Machine-learning estimates, not calculations

Cmcm ScSi(111) on P6/mmm TaB2(10-11) was studied in surrogate r2SCAN+rVV10, where its work of separation equals 2.7 J/m².